{"compound": "MgZn2Te3", "space_group": "Cmc21, orthorhombic", "system": "(100)-oriented surface, from the bulk band edges", "method": "ML-r²SCAN+rVV10", "ionization energy [eV]": 5.69}
{"compound": "KCd4Ge2P7", "space_group": "C2/c, monoclinic", "method": "ML-r2SCAN", "enthalpy of formation [eV atom⁻¹]": -0.23}